bismuth orthosilicate (I-43d, cubic), interstitial Br atom (Br_i) by an ML model of the study of a defect (r2SCAN, against HSE06's band edges) (remark: further charges may be stable) => ΔH_f of the defect at E_F = E_VBM + E_g/2 in its most favorable growth limit 2.21 eV
bismuth sulphide (I4_1/amd, tetragonal), Bi interstitial (Bi_i), at the chemical potential limit most favorable to the defect by ML-r2SCAN with HSE06 band edges (remark: further charges may be stable) => formation energy with the Fermi level at midgap -0.82 eV
Al2O7Si2 (C2/c, monoclinic), Al-on-Si antisite (Al_Si), at the chemical potential limit most favorable to the defect by ML-r2SCAN with HSE06 band edges (remark: further charges may be stable) => formation energy with the Fermi level at midgap 0.24 eV
Al2Ru (Pnnm, orthorhombic), Ti incorporated on the Al sublattice (Ti_Al), at the chemical potential limit most favorable to the defect by ML-r2SCAN with HSE06 band edges (remark: further charges may be stable) => formation energy with the Fermi level at midgap 1.23 eV